Estimates from a network trained on simulations for known or invented materials (not simulated directly)

formula	space group	system	functional	remark	result
KTa3Te3(0001) surface	No. 176	-	ML-r2SCAN+rVV10	-	work function Φ 3.0 eV
Au(001) on GeO2(0001) (quartz structure)	-	-	ML-r2SCAN+rVV10	this method failed a lab check	interface separation energy 0.4 J/m²
Au3Tc on amorphous SiO2	-	-	ML-r²SCAN	a learned potential made the glass	unrelaxed W_sep 0.1 J/m²
Ce2Pt4AuP3	No. 115	-	ML-r²SCAN	-	ω_p 2.8 eV
RhTe2/CdSe (10-10)	-	-	ML-r2SCAN with HSE06 band edges	this method failed a lab check	Φ_Bn 0.4 eV
C2HN3	No. 193	-	ML-r2SCAN+rVV10 and HSE06	-	static dielectric constant ε_0 3.9
silver indium disulfide (AgInS2)	No. 166	N on the S site	ML-HSE06	further charges may be stable	ε(+/0) − E_v 0.2 eV
chromium sesquioxide (Cr2O3)	No. 164	(0001) facet, from the bulk band edges	ML-r²SCAN	-	IP 6.6 eV